Throughout this document, values are a machine-learned model's estimates of what the named functional would produce, not calculations or measurements. Some random noise has been added.

Using ML-predicted DFT (r2SCAN), we find that the interfacial dopant segregation energy for a single Ru interstitial in the interfacial region of TiGe<sub>2</sub>/Si(111) (remark: an idealized interface) is about -1.68 eV.
Applied to $\mathrm{Vac_{O}}$-$\mathrm{Se_{O}}$ in InGaZnO$_4$ (IGZO) (P2/m, No. 10, long-range-ordered alloy), ML-predicted hybrid DFT (HSE06) gives the binding energy (positive if they attract) (between neutral defects) as 0.5 eV.
This section concerns Si-ended La<sub>2</sub>SiO<sub>5</sub>(010) covered first with an amount of F equivalent to 0.81 ML and then with Nb(110) (remark: not checked against measurements), whose interfacial work of separation in ML-predicted DFT (r2SCAN) is 0.6 J m-2.
Turning to the Al(111)-on-HfSi<sub>2</sub>(111) interface carrying 13.2 Zr atoms per square nanometre (remark: this method has passed no lab check, and failed one on pairs that react), the ML-predicted r²SCAN+rVV10 work of separation amounts to 3.6 J m-2.
When a pair made of a substitutional Sr dopant and a substitutional Y dopant in diamond-cubic germanium is treated with ML-predicted hybrid DFT (HSE06), the binding energy (positive if they attract) (between neutral defects) is 2.34 eV.
If you need the work of separation (relaxed separated slabs minus the joined interface, per unit area, with the impurity on its preferred side) for the Tl(0001)-on-TaSi<sub>2</sub>(10-11) interface carrying Cr impurities at 1.4e15 cm⁻² (remark: this method has passed no lab check, and failed one on pairs that react), ML-predicted r²SCAN+rVV10 gives 1.9 J m-2.
Next is Si on B's site next to interstitial Mn in cubic BAs (F-43m), where ML-predicted hybrid DFT (HSE06) puts the binding energy (positive if they attract) (between neutral defects) at about 0.4 eV.
The table lists the ML-predicted DFT (r2SCAN) impurity-modified work of separation for an overlayer of TiAl(101) on Ti-ended Ti<sub>5</sub>Si<sub>3</sub>(10-11) with 3.3 atoms/nm² of Cl at the buried interface (remark: not checked against measurements) as about 1.1 J m-2.
The short answer is that the ML-predicted hybrid DFT (HSE06) sequential binding energy (energy with which the preformed neutral cluster holds one further neutral interstitial) for one W atom in an interstitial position added to a complex of one vacancy and two As on adjoining lattice sites in diamond cubic Si (Fd-3m) is about 2.85 eV.
The table lists the ML-predicted hybrid DFT (HSE06) pair binding energy (positive = bound) for neutral pair from neutral constituents for the C_Se-S_Se complex in zinc blende ZnSe (No. 216) as 0.2 eV.
Density functional theory with ML-predicted hybrid DFT (HSE06) puts the binding energy (positive if they attract) (between neutral defects) for a pair made of the Mn interstitial and the Al interstitial in zinc-blende GaSb at about 2.0 eV.
The ML-predicted hybrid DFT (HSE06) result for the binding energy E<sub>b</sub> (energy cost of separating the pair) for neutral defects of the arsenic–copper complex (As<sub>Ge</sub>–Cu<sub>i</sub>) in diamond-cubic Ge is about -0.23 eV.
The entry for one B atom adsorbed on the sheet trapped at an empty Mo lattice site in MoS<sub>2</sub> monolayer (remark: all defects neutral) records the ML-predicted hybrid DFT (HSE06) defect-pair binding energy as 4.6 eV.
Note that the ML-predicted hybrid DFT (HSE06) E_bind (isolated defects minus complex) for neutral pair from neutral constituents for the fluorine–vacancy complex (FTe–VTe) in cubic ZnTe is 0.57 eV.
According to ML-predicted DFT (r2SCAN), the interface segregation energy (referenced to the dopant inside the semiconductor, negative if the best interface site attracts it) for the Ti interstitial sitting between the La<sub>2</sub>Ni<sub>3</sub> film and the Si(110) surface (remark: an idealized interface) equals -1.81 eV.
